README: all listed values are machine-learned estimates of what the stated method would give and should not be cited as calculations or measurements. Some random noise has been added.

Q: What is the ML-predicted r2SCAN energy of segregation (dopant at the optimal interface site minus dopant in the semiconductor) for Ga on a host lattice site sitting between the amorphous Al0.9Mg0.1O1.45 film and the SiGe(001) surface (remark: an idealized interface; a learned potential made the glass)? A: 0.2 eV.
The predicted dopant segregation energy for substitutional N on the Si site at an interface site in the Mo2C/SiGe(001) stack (remark: an idealized interface), using ML-predicted r2SCAN, is -3.5 eV.
If ML-predicted r2SCAN is used for an interface between amorphous SiO1.22N0.52 and Si(001) containing Cl at an interstitial site (remark: an idealized interface; a learned potential made the glass), the resulting segregation energy per dopant atom is -4.43 eV.
Density functional theory with ML-predicted r2SCAN puts the minimum segregation energy (interface minus semiconductor interior, at the most favourable site) for the Se_Si substitutional defect in the interfacial region of amorphous Hf0.6Mg0.4O1.6/Si(001) (remark: an idealized interface; a learned potential made the glass) at -0.7 eV.
The ML-predicted r2SCAN result for the minimum segregation energy (interface minus semiconductor interior, at the most favourable site) of the Ta_i defect at an interface site in the WSi2/Si(001) stack (remark: an idealized interface) is -2.94 eV.
Here the segregation energy (final minus initial energy as the dopant leaves the semiconductor interior for the best interface site) for a single vanadium interstitial where V3Si (A15) meets Si(110) (remark: an idealized interface) is given by ML-predicted r2SCAN as -2.38 eV.
If you need the interface segregation energy (referenced to the dopant inside the semiconductor, negative if the best interface site attracts it) for a substitutional As atom at the buried interface of Re-covered Si(110) (remark: an idealized interface), ML-predicted r2SCAN gives about -0.78 eV.
If you need the interfacial segregation energy (energy at the preferred interface site, taking the semiconductor interior as zero) for substitutional N in the interfacial region of Mo3Si (A15)/Si(111) (remark: an idealized interface), ML-predicted r2SCAN gives -1.91 eV.
The value we adopt for the ML-predicted r2SCAN interfacial segregation energy of an interface between TaB2 and Si(001) containing interstitial Na (remark: an idealized interface) is -1.38 eV.
Going by ML-predicted r2SCAN, the segregation energy per atom (most stable interface position minus a position inside the semiconductor) for the Ti interstitial at an interface site in the Y/Ge(111) stack (remark: an idealized interface) should be -2.95 eV.
The interfacial segregation energy (energy at the preferred interface site, taking the semiconductor interior as zero) for an interface between Pd2Ge (Fe2P type) and SiGe(001) containing one In atom in place of a host Si atom (remark: an idealized interface), according to ML-predicted r2SCAN, is -1.0 eV.
For reference, the ML-predicted r2SCAN bulk-to-interface segregation energy for substitutional Mg on the Si site placed at the Ca5Ge3-on-Si(001) interface (remark: an idealized interface) is -2.8 eV.
Within ML-predicted r2SCAN, the bulk-to-interface transfer energy (dopant energy at the best interface site minus that in the semiconductor) for a substitutional S atom at the buried interface of amorphous La2O3-covered Si(001) (remark: an idealized interface; a learned potential made the glass) comes to -0.7 eV.
ML-predicted r2SCAN segregation energy (dopant energy at the best interface site minus that inside the semiconductor) for the VN/Si(111) interface with the vanadium interstitial (remark: an idealized interface): about -2.2 eV.
The ML-predicted r2SCAN result for the segregation energy (best interface site versus semiconductor bulk, negative values favour pile-up) of a single Al atom replacing Si at the boundary between Si(001) and a film of LaZn4 (relaxed from COD 2018489) (remark: an idealized interface) is about -1.30 eV.
The best-site segregation energy for the Pt2Si/SiGe(001) interface with Nb at an interstitial site (remark: an idealized interface), according to ML-predicted r2SCAN, is -0.68 eV.
If ML-predicted r2SCAN is used for substitutional Bi at the MoAl5 (relaxed from COD 1522874)/Ge(111) interface (remark: an idealized interface), the resulting minimum segregation energy (interface minus semiconductor interior, at the most favourable site) is about -2.1 eV.
